Machine-learning estimates, not calculations

{"compound": "potassium auride oxide (100)/BiGaO3 (001) stack", "method": "ML-predicted r2SCAN+rVV10", "work of separation [J/m²]": 0.79}
{"compound": "Pm-3m ScRh3(111) on Fm-3m NiSi2(111)", "method": "ML-predicted r2SCAN+rVV10", "work of separation [J/m²]": 3.99}
{"compound": "rhenium (0001)/cobalt monosilicide (110) (FeSi type) stack", "method": "ML-predicted r2SCAN+rVV10", "remark": "this method has passed no lab check, and failed one on pairs that react", "work of separation [J/m²]": 4.09}
{"compound": "palladium diarsenide (111)/ThNi2 (0001) stack", "method": "ML-predicted r2SCAN+rVV10", "work of separation [J/m²]": 3.77}
{"compound": "AgMg (110)/lanthanum indate (100) (orthorhombic perovskite type) stack", "method": "ML-predicted r2SCAN+rVV10", "remark": "this method failed a lab check: a work of adhesion's change between two substrates", "work of separation [J/m²]": 1.64}
{"compound": "cobalt aluminide (110)/TbNiSb (110) stack", "method": "ML-predicted r2SCAN+rVV10", "remark": "this method failed a lab check: work of separation", "work of separation [J/m²]": 2.51}
{"compound": "BaAgSb (10-12)/cadmium telluride (110) stack", "method": "ML-predicted r2SCAN+rVV10", "work of separation [J/m²]": 0.9}
{"compound": "NdCd (110)/SrCaSn (100) stack", "method": "ML-predicted r2SCAN+rVV10", "remark": "this method failed a lab check: work of separation", "work of separation [J/m²]": 1.15}
{"compound": "Fm-3m Ir(110) on Fm-3m Rh(111)", "method": "ML-predicted r2SCAN+rVV10", "work of separation [J/m²]": 4.98}
{"compound": "TmAu (111)/GST (0001) stack", "method": "ML-predicted r2SCAN+rVV10", "remark": "this method failed a lab check: work of separation", "work of separation [J/m²]": 2.08}
{"compound": "cobalt(II) fluoride (101)/barium molybdate (101) stack", "method": "ML-predicted r2SCAN+rVV10", "work of separation [J/m²]": 0.73}
{"compound": "P-6m2 NbN(10-12) on P4/mmm SrNb4O6(001)", "method": "ML-predicted r2SCAN+rVV10", "work of separation [J/m²]": 2.57}
{"compound": "chromium monoboride (010)/beryllium sulfide (110) stack", "method": "ML-predicted r2SCAN+rVV10", "remark": "this method failed a lab check: work of separation", "work of separation [J/m²]": 1.8}
{"compound": "Mo3Ge (111)/zirconium ditelluride (0001) stack", "method": "ML-predicted r2SCAN+rVV10", "work of separation [J/m²]": 1.82}
{"compound": "CuZn (110)/tungsten disilicide (101) (molybdenum disilicide type) stack", "method": "ML-predicted r2SCAN+rVV10", "remark": "this method has passed no lab check, and failed one on pairs that react", "work of separation [J/m²]": 2.9}
{"compound": "NdPt2 (111)/tantalum (100) stack", "method": "ML-predicted r2SCAN+rVV10", "work of separation [J/m²]": 3.99}
{"compound": "Fm-3m NdSb(100) on Fm-3m Yb(110)", "method": "ML-predicted r2SCAN+rVV10", "work of separation [J/m²]": 1.18}
{"compound": "platinum (111)/technetium (10-10) stack", "method": "ML-predicted r2SCAN+rVV10", "work of separation [J/m²]": 5.18}
{"compound": "Fm-3m Au(111) on Im-3m Nb(110)", "method": "ML-predicted r2SCAN+rVV10", "work of separation [J/m²]": 3.76}
{"compound": "platinum silicide (101)/zirconium dodecaboride (110) stack", "method": "ML-predicted r2SCAN+rVV10", "work of separation [J/m²]": 3.12}
{"compound": "samarium oxysulfide (01-11)/silicon (100) stack", "method": "ML-predicted r2SCAN+rVV10", "work of separation [J/m²]": 1.33}
{"compound": "chromium aluminum carbide (0001)/titanium ditelluride (0001) stack", "method": "ML-predicted r2SCAN+rVV10", "work of separation [J/m²]": 2.08}
{"compound": "hafnium nitride (100)/ScAl3C3 (10-10) stack", "method": "ML-predicted r2SCAN+rVV10", "remark": "this method failed a lab check: work of separation", "work of separation [J/m²]": 1.92}
{"compound": "thorium oxysulfide (001)/Bi2TeO6 (010) stack", "method": "ML-predicted r2SCAN+rVV10", "work of separation [J/m²]": 0.98}